Compound, Symmetry, Functional, Plasma energy [eV]
Lu2AgAl3, P4/mnc, ML-r²SCAN, 3.7
Ti9Ga2C4SeS2, C2/m, ML-r²SCAN, 2.6